crystal  space group  case  method  migration barrier Em [eV]
Sc6Cr2Si15P2Rh11  C2/c, monoclinic  Rh hopping between interstitial positions, path: the easiest  ML-r2SCAN on a learned potential's paths  1.20
antifluorite sodium oxide  -  Na hopping between interstitial positions, ion charge: 1, path: the easiest  ML-r2SCAN on a learned potential's paths  0.37
GaCeAsTe  R3m, rhombohedral  Te hopping between interstitial positions, path: the easiest  ML-r2SCAN+rVV10 on a learned potential's paths  0.45
CaBi2B10O19  C2, monoclinic  Ca hopping between interstitial positions, ion charge: 2, path: the easiest  ML-HSE06 on a learned potential's paths  1.63
Be3In2O4  I-42m  Be migration by the interstitial mechanism, path: the easiest  ML-r2SCAN on a learned potential's paths  1.00
NiS2  Pa-3  S migration by the vacancy mechanism, path: the easiest  ML-HSE06 on a learned potential's paths  2.09
Ca7Zn2NiGe21Ir8  P4mm  Ge migration by the interstitial mechanism, path: the easiest  ML-r2SCAN on a learned potential's paths  0.50
vanadyl sulfate  Cc, monoclinic  Va_O migration, ion charge: 3, path: the easiest  ML-HSE06 on a learned potential's paths  0.70
Ba3La9In6W2  P4132, cubic  La hopping between interstitial positions, path: the easiest  ML-r2SCAN on a learned potential's paths  0.50
nickel fluoride  I41/amd, tetragonal  F hopping between interstitial positions, ion charge: -1, path: the easiest  ML-r2SCAN on a learned potential's paths  0.10
chalcopyrite BeSiP2  -  Va_Si migration, ion charge: 3, path: the easiest  ML-r2SCAN on a learned potential's paths  1.97
Nb5Si3  I4/mcm  Nb migration by the vacancy mechanism, path: the easiest  ML-r2SCAN on a learned potential's paths  1.20
Ta2Te3  C2/m, monoclinic  Va_Te migration, path: the easiest  ML-r2SCAN+rVV10 on a learned potential's paths  1.43
Ca4In(SH)S5  R-3m, rhombohedral  Va_H migration, ion charge: 2, path: the easiest  ML-HSE06 on a learned potential's paths  0.92
Nb2FeB2  Immm  Nb migration by the vacancy mechanism, path: the easiest  ML-r2SCAN on a learned potential's paths  3.05
magnesium gallium selenide  R-3m, rhombohedral  Ga hopping between interstitial positions, ion charge: 1, path: the easiest  ML-HSE06 on a learned potential's paths  0.71
ordered Te1.5S1.5C2  P212121, orthorhombic  Va_Te migration, ion charge: -2, path: the easiest  ML-r2SCAN+rVV10 on a learned potential's paths  0.82
Pd2PtSn  I4/mmm  Pd migration by the vacancy mechanism, path: the easiest  ML-r2SCAN on a learned potential's paths  1.31
zinc tin phosphide  I-42d, tetragonal  Zn hopping between interstitial positions, ion charge: 2, path: the easiest  ML-HSE06 on a learned potential's paths  0.58
LaYAlSi2BO10  P21, monoclinic  Va_O migration, ion charge: -2, path: the easiest  ML-r2SCAN on a learned potential's paths  0.73
ScAl3Te6  R-3m, rhombohedral  Va_Te migration, ion charge: -2, path: the easiest  ML-HSE06 on a learned potential's paths  1.18
niobium disilicide  P6222, hexagonal  Va_Si migration, path: the easiest  ML-r2SCAN on a learned potential's paths  0.47
V3Co4Be7Si  Fm-3m, cubic  Va_Si migration, path: the easiest  ML-r2SCAN on a learned potential's paths  2.96
YPtAsO6  P312, trigonal  Va_Y migration, ion charge: 2, path: the easiest  ML-HSE06 on a learned potential's paths  3.06
ordered Ba0.125Sr0.875Te  P-3m1, trigonal  Te hopping between interstitial positions, path: the easiest  ML-r2SCAN+rVV10 on a learned potential's paths  0.30
ZrC2  I4/mmm, tetragonal  Va_Zr migration, path: the easiest  ML-r2SCAN on a learned potential's paths  2.17
Mg2CdO3  Fdd2, orthorhombic  Va_Mg migration, ion charge: 2, path: the easiest  ML-r2SCAN on a learned potential's paths  1.35
K2SnBr4  P4/mmm, tetragonal  Va_K migration, ion charge: 1, path: the easiest  ML-HSE06 on a learned potential's paths  0.32
zinc orthovanadate  P-1, triclinic  Va_V migration, ion charge: 2, path: the easiest  ML-r2SCAN on a learned potential's paths  1.89
ZnNiPt2O6  P-421m, tetragonal  Va_Ni migration, ion charge: 2, path: the easiest  ML-HSE06 on a learned potential's paths  1.58
NaAsO2NH  R-3, rhombohedral  H hopping between interstitial positions, ion charge: 2, path: the easiest  ML-r2SCAN on a learned potential's paths  0.42
Zn3Sn18C9S6O2  C2/m, monoclinic  S hopping between interstitial positions, path: the easiest  ML-r2SCAN on a learned potential's paths  0.92